Estimated by a model fitted to DFT

Cu3Au(110) [Pm-3m]/Sr2Ru3O10(10-1) [C2/m] / surrogate r2SCAN+rVV10 / work of separation: 2.16 J/m²
I4/mmm In(001) on C2/m NbAs2(20-1) / surrogate r2SCAN+rVV10 / work of separation: 1.61 J/m²
Ga(100) [Cmce]/SiO2(100) [P43212] / surrogate r2SCAN+rVV10 (remark: this method failed a lab check: work of separation) / work of separation: 2.01 J/m²
Ru2Si(010) [Pnma]/ZrW2(110) [Fd-3m] / surrogate r2SCAN+rVV10 / work of separation: 5.44 J/m²
P21/m MoTe2(001) on R-3m RbLuSe2(0001) / surrogate r2SCAN+rVV10 (remark: this method failed a lab check: work of separation) / work of separation: 0.33 J/m²
R-3m NaRhO2(0001) on P42/nmc HfO2(101) / surrogate r2SCAN+rVV10 / work of separation: 0.78 J/m²
Co(0001)–SiC(10−10) (4H type) interface / surrogate r2SCAN+rVV10 (remark: this method failed its lab check) / work of separation: 3.33 J/m²
Mg(10-11) [P63/mmc]/Cu6Sn5(100) [C2/c] / surrogate r2SCAN+rVV10 / work of separation: 1.67 J/m²